Estimates from a network trained on simulations for known or invented materials (not simulated directly):

Mn12In15CaO48 in P1 / ML-r2SCAN shifted to the HSE06 gap / direct absorption at 589 nm: 0.0 per μm
RbMgGaTe2 in Cmme / ML-r2SCAN+rVV10 shifted to the HSE06 gap / direct absorption at 589 nm: 3.5 per μm
GaCaON in Pca2_1 / ML-r2SCAN shifted to the HSE06 gap / direct absorption at 589 nm: 0.0 per μm
CrAgS4 in P2/m / ML-r2SCAN shifted to the HSE06 gap / direct absorption at 589 nm: 23.5 per μm
Hg4AgNi3Rb8F24 in I4/mmm / ML-r2SCAN shifted to the HSE06 gap / direct absorption at 589 nm: 0.1 per μm
InRaBS2O2 in Cmcm / ML-r2SCAN shifted to the HSE06 gap / direct absorption at 589 nm: 0.0 per μm
GeZnO4 in Cmmm / ML-r2SCAN+U shifted to the HSE06 gap / direct absorption at 589 nm: 0.0 per μm
VYLaPS8 in P-1 / ML-r2SCAN shifted to the HSE06 gap with spin–orbit coupling / direct absorption at 589 nm: 0.4 per μm
CdMgGe2As4 in I-4 / ML-r2SCAN shifted to the HSE06 gap / direct absorption at 589 nm: 12.0 per μm
Pb2ZnI6 in R-3m / ML-r2SCAN+rVV10 shifted to the HSE06 gap / direct absorption at 589 nm: 0.0 per μm
Li3Rb6Br2ClF18 in P-1 / ML-r2SCAN+U shifted to the HSE06 gap / direct absorption at 589 nm: 0.0 per μm
C8H12N2LaO4S in Pmc2_1 / ML-r2SCAN+rVV10 shifted to the HSE06 gap / direct absorption at 589 nm: 0.0 per μm
C5H6RhCl4F in Cc / ML-r2SCAN+rVV10 shifted to the HSE06 gap / direct absorption at 589 nm: 0.0 per μm
TiCaO3 in Imma / ML-r2SCAN shifted to the HSE06 gap / direct absorption at 589 nm: 0.0 per μm
ZrAu2Sr2S5 in C2/m / ML-r2SCAN shifted to the HSE06 gap / direct absorption at 589 nm: 3.8 per μm
SrSO3 in P2_1 / ML-r2SCAN shifted to the HSE06 gap / direct absorption at 589 nm: 0.0 per μm
SrNdAlGeO6 in I-4 / ML-r2SCAN shifted to the HSE06 gap / direct absorption at 589 nm: 0.0 per μm
LiLaGaNbN4 in P31 / ML-r2SCAN shifted to the HSE06 gap / direct absorption at 589 nm: 0.0 per μm
Na2ZrSi2O7 in P-1 / ML-r2SCAN shifted to the HSE06 gap / direct absorption at 589 nm: 0.0 per μm
C8H23Br2N3V in Cc / ML-r2SCAN+rVV10 shifted to the HSE06 gap / direct absorption at 589 nm: 0.0 per μm
Ba3SiC3N8 in P1 / ML-r2SCAN+rVV10 shifted to the HSE06 gap / direct absorption at 589 nm: 0.0 per μm
NaRbSiF6 in P-31c / ML-r2SCAN shifted to the HSE06 gap / direct absorption at 589 nm: 0.0 per μm
Rb2CsI3 in Immm / ML-r2SCAN shifted to the HSE06 gap with spin–orbit coupling / direct absorption at 589 nm: 0.0 per μm
CrTi2Sr3O8 in P-3m1 / ML-r2SCAN+U shifted to the HSE06 gap / direct absorption at 589 nm: 0.0 per μm